Surrogate-model predictions

[surrogate HSE06] baddeleyite-type HfO2, interstitial Mn atom adjacent to Y on the Hf sublattice: neutral binding energy = 3.39 eV